Estimates, from a fitted model

compound | ML-estimated band gap [eV]
Al0.99In0.01N: 5.9
Li3C0.08N0.92: 2.2
Pb0.92Sr0.08Se (Fm-3m, cubic): 0.36
Ga0.48In0.52N: 1.8
In8S2.45Te12.55: 1.1
P212121 PrSi3N5: 4.3
Zn0.26Cd0.74Se: 1.9
Ca2Mn2Sb2O: 0.79
CdGa0.04Al0.96SbSe: 1.5
BaSrGeS4: 3.4
Rb2TiNb6O18: 3.3
Ag2BeGeS4: 2.9
InSe3As: 1.4
BaMnF6 (R-3, rhombohedral): 4.0
Sr1.712Ba0.1H2.618Br: 3.3
NaMgO2: 4.3
TaO2Cl: 3.7
LaCS3: 3.1
SrLiAs3S6: 2.1
InTe0.59Se0.41: 0.72
RbHgBr3: 3.0
Pr0.07Ca0.93MnO3: 1.4
Ba4Bi3ClO8: 3.1
EuRb0.1Cu1.9GeSe4: 1.9